Estimates for ideal, clean interfaces

| formula | method | remark | work of separation [J/m²] |
|---|---|---|---|
| RuAl(110) in contact with Ta-terminated Ta2AlC(0001) (211 MAX structure) | surrogate r²SCAN+rVV10 | this method has passed no lab check, and failed one on pairs that react | 5.25 |
| LiTl(100)/TaMoN(001) stack | surrogate r²SCAN+rVV10 | - | 1.35 |
| Ho2O2Se(01-11)/CaPtF6(12-32) stack | surrogate r²SCAN+rVV10 | - | 0.93 |
| ZrIr3(100)/CaTe(100) stack | surrogate r²SCAN+rVV10 | this method failed a lab check: work of separation | 2.02 |
| Fm-3m NiSi2(110) on Im-3m Cs(110) | surrogate r²SCAN+rVV10 | - | 0.93 |
| LaAsTe(100)/LaOF(101) stack | surrogate r²SCAN+rVV10 | - | 0.57 |
| BaO2(001)/Sc2Si2O7(110) stack | surrogate r²SCAN+rVV10 | - | 0.65 |
| YPt3(100)/ZnIn2Se4(100) stack | surrogate r²SCAN+rVV10 | this method failed a lab check: work of separation | 2.04 |
| Pt3Si(11-1)/TaO2(100) stack | surrogate r²SCAN+rVV10 | - | 2.13 |
| P-43m Cu3NbS4(100) on R-3c PrAlO3(01-12) | surrogate r²SCAN+rVV10 | - | 1.25 |
| VH2(110)/tetragonal GeO2(110) stack | surrogate r²SCAN+rVV10 | this method failed a lab check: work of separation | 1.87 |
| Im-3m W(111) on P6/mmm ScB2(10-11) | surrogate r²SCAN+rVV10 | - | 3.52 |
| Y5Si3(0001)/HfB2(0001) stack | surrogate r²SCAN+rVV10 | - | 3.7 |
| TlInS2(0001)/ZnF2(100) stack | surrogate r²SCAN+rVV10 | - | 0.27 |
| PtIn2(111)/Na3Sb(0001) stack | surrogate r²SCAN+rVV10 | this method failed a lab check: work of separation | 0.81 |
| t-HfO2(001)/NiSi3P4(100) stack | surrogate r²SCAN+rVV10 | - | 1.14 |
| LiTl(100)/V(110) stack | surrogate r²SCAN+rVV10 | - | 2.48 |
| Pt(100)/Cu2MgSiS4(010) stack | surrogate r²SCAN+rVV10 | this method failed a lab check: work of separation | 1.6 |
| La2GeI2(0001)/CuAlS2(110) stack | surrogate r²SCAN+rVV10 | - | 0.21 |
| P4/nmm CaHCl(001) on I41/a BaMoO4(112) | surrogate r²SCAN+rVV10 | - | 0.6 |
| MgAu(100)/IrO2(100) stack | surrogate r²SCAN+rVV10 | - | 3.55 |
| P42/mnm TaO2(110) on Fm-3m Cs2PtCl6(100) | surrogate r²SCAN+rVV10 | this method failed a lab check: work of separation | 0.78 |
| Pm-3m Ba3SnO(100) on Fm-3m LaBi(100) | surrogate r²SCAN+rVV10 | - | 1.01 |
| Pd(111)/HfB2(0001) stack | surrogate r²SCAN+rVV10 | - | 5.81 |
| Fm-3m TaN(100) on R-3m RbLaS2(10-14) | surrogate r²SCAN+rVV10 | this method failed a lab check: work of separation | 0.86 |
| Sr(111) in contact with Ca-terminated CaTiO3(010) (orthorhombic perovskite structure) | surrogate r²SCAN+rVV10 | this method failed a lab check: a work of adhesion's change between two substrates | 0.71 |
| TmIn3(100)/LiF(100) stack | surrogate r²SCAN+rVV10 | this method failed a lab check: work of separation | 0.47 |
| CuGaSe2(101)/TiNiSn(110) stack | surrogate r²SCAN+rVV10 | - | 1.86 |
| Pn-3m Cu2O(110) on R-3 Ba2BiSbO6(10-14) | surrogate r²SCAN+rVV10 | - | 0.95 |
| Ca2Ta2O7(100)/hexagonal CdSe(11-20) stack | surrogate r²SCAN+rVV10 | - | 0.73 |
| P4/mmm TiAl(001) on Fd-3m ZrMo2(111) | surrogate r²SCAN+rVV10 | - | 5.34 |
| MgPd(100)/Gd2BiO2(001) stack | surrogate r²SCAN+rVV10 | - | 2.82 |